Estimates from a network trained on simulations for possibly hypothetical materials

When the (110) surface of Al3Ru3Bi4 (I-43d) is calculated with ML-r2SCAN+rVV10, the surface energy is 0.9 J/m².

We ran ML-r2SCAN+rVV10 on the (112) surface plane of HfCrSi2 (P4/nmm, No. 129) and found that its surface energy is 2.1 J/m².

When the (011) surface plane of InSbTe (P2_1/m, No. 11) is calculated with ML-r2SCAN, the surface energy is 0.2 J/m².

When the (011) surface plane of Ba2WPt2 (Immm, No. 71) is calculated with ML-r2SCAN, the surface energy is 0.6 J/m².

We ran ML-r2SCAN on the (21-30) surface plane of CaZn2O3 (P3m1, No. 156) and found that its surface energy is 0.9 J/m².

When the (011) surface plane of Li4CdSn2Se6 (P-1, No. 2) is calculated with ML-r2SCAN+rVV10, the surface energy is 0.4 J/m².

We ran ML-r2SCAN on the (201) surface plane of Y2CdBi5 (Pbam, No. 55) and found that its surface energy is 0.4 J/m².

When the (110) surface plane of La3ZrPd12 (Im-3m, No. 229) is calculated with ML-r2SCAN, the surface energy is 1.4 J/m².

We ran ML-r2SCAN+rVV10 on the (109) surface plane of CuTaF8 (Immm, No. 71) and found that its surface energy is 0.3 J/m².

We ran ML-r2SCAN on the (110) surface of Zn6Hg2SeTe7 (I4/mmm) and found that its surface energy is 0.2 J/m².

When the (010) surface of Li2MgSiTe4 (Pc) is calculated with ML-r2SCAN, the surface energy is 0.3 J/m².

We ran ML-r2SCAN on the (111) surface plane of SrLa2Ga2O7 (P4_2/mnm, No. 136) and found that its surface energy is 1.2 J/m².

When the (110) surface of YZr2Si2 (P4/mbm) is calculated with ML-r2SCAN, the surface energy is 1.8 J/m².

We ran ML-r2SCAN on the (21-31) surface plane of Ti6IrAs2 (P-62m, No. 189) and found that its surface energy is 1.9 J/m².

We ran ML-r2SCAN on the (103) surface plane of Er3Ga2 (I4/mcm, No. 140) and found that its surface energy is 1.4 J/m².

When the (10-11) surface plane of ordered Sc4.5Ga1.5N (P-3m1, No. 164) is calculated with ML-r2SCAN, the surface energy is 1.5 J/m².